{"compound": "trigonal RbCrSe₂O₈", "space_group": "P-3m1", "method": "ML-r2SCAN+U shifted to the HSE06 gap", "refractive index at 589 nm (E ⊥ c)": 1.70}
{"compound": "monoclinic Pd₂Pt₃Cu₂", "space_group": "C2/m", "method": "ML-r²SCAN", "charge-current spin polarization P_j [%]": 13}